Machine-learning estimates, not calculations

Crystal	Method	Remark	Work of separation [J/m²]
F-43m TiCoSb(100) on P4/nmm LaCuOS(001)	ML-r2SCAN+rVV10	-	1.9
cubic LaTe(100)/rhombohedral MgCN2(01-12)	ML-r2SCAN+rVV10	this method failed a lab check: work of separation	0.7
β-Mn-type Mo3Al2C(110)/perovskite KMgH3(110)	ML-r2SCAN+rVV10	this method failed a lab check: work of separation	1.6
Os(0001)/Ti-terminated Ti5Si3(0001) (Mn5Si3 type) interface	ML-r2SCAN+rVV10	this method has passed no lab check, and failed one on pairs that react	4.4
tetragonal FePt(001)/tetragonal KAgO(110)	ML-r2SCAN+rVV10	this method failed a lab check: work of separation	1.5
Pm-3m Pd3Sn(100) on Pm-3m SrTiO3(100)	ML-r2SCAN+rVV10	this method failed a lab check: work of separation	1.9
orthorhombic Sr2Sn(001)/tetragonal BaWO4(001)	ML-r2SCAN+rVV10	-	0.7
Fm-3m Rh(111) on R-3m SrCN2(01-12)	ML-r2SCAN+rVV10	this method failed a lab check: work of separation	1.2
orthorhombic ScSi(010)/monoclinic Ga2O3(100)	ML-r2SCAN+rVV10	this method failed a lab check: work of separation	1.2
orthorhombic CrB(111)/rhombohedral MoB2(10-11)	ML-r2SCAN+rVV10	-	4.6
RuAl(110)/Sr-terminated SrZrO3(010) (orthorhombic perovskite type) interface	ML-r2SCAN+rVV10	this method failed a lab check: a work of adhesion's change between two substrates	1
trigonal BaMg2P2(0001)/tetragonal Bi2O2Se(101)	ML-r2SCAN+rVV10	-	1.1
trigonal PtSe2(0001)/tetragonal CoSn2(101)	ML-r2SCAN+rVV10	-	0.6
trigonal ZrTe2(0001)/cubic SiC2N4(100)	ML-r2SCAN+rVV10	this method failed a lab check: work of separation	0.2
cubic CoSi2(111)/hexagonal ZnS(10-10)	ML-r2SCAN+rVV10	this method failed a lab check: work of separation	1.1
cubic PrB6(111)/tetragonal KAlF4(102)	ML-r2SCAN+rVV10	this method failed a lab check: work of separation	0.4
orthorhombic BiTi8O7(010)/orthorhombic SiS2(010)	ML-r2SCAN+rVV10	this method failed a lab check: work of separation	0.6
fcc Pd(100)/cubic C(110)	ML-r2SCAN+rVV10	this method failed a lab check: work of separation	4.2
CsCl-type TmTl(100)/B2 TbMg(100)	ML-r2SCAN+rVV10	-	3.1
orthorhombic RuB2(001)/tetragonal NbTe4(111)	ML-r2SCAN+rVV10	-	2
orthorhombic NiGe(101)/orthorhombic RbO(011)	ML-r2SCAN+rVV10	this method failed a lab check: work of separation	0.6
tetragonal Nb5Ge3(110)/tetragonal Hf3Ge2(110)	ML-r2SCAN+rVV10	-	4
monoclinic Ta2Te3(20-1)/rock-salt KI(110)	ML-r2SCAN+rVV10	this method failed a lab check: work of separation	0.2
cubic YbHg(111)/hexagonal PbI2(0001)	ML-r2SCAN+rVV10	this method failed a lab check: work of separation	0.8
fcc Ni(110)/chalcopyrite CuInTe2(001)	ML-r2SCAN+rVV10	this method failed a lab check: work of separation	2.2
orthorhombic V3B4(001)/hexagonal Zr(0001)	ML-r2SCAN+rVV10	-	4.9
Pm-3n Mo3Ge(110) on P4/mcc NbTe4(100)	ML-r2SCAN+rVV10	-	2.7
Fm-3m Ir(111) on I4/mmm La2BiO2(103)	ML-r2SCAN+rVV10	-	2.2
P-3m1 CaZn2P2(10-11) on Fd-3m Ge(100)	ML-r2SCAN+rVV10	-	0.8
hexagonal Nb3S4(10-10)/antiperovskite Na3OCl(100)	ML-r2SCAN+rVV10	this method failed a lab check: work of separation	1.7
Pd(111)/OsO2(101) (rutile type) interface	ML-r2SCAN+rVV10	this method has passed no lab check, and failed one on pairs that react	2.2
C40 TaGe2(10-11)/orthorhombic AlGaN2(100) [wurtzite (11-20)]	ML-r2SCAN+rVV10	this method failed a lab check: work of separation	2.2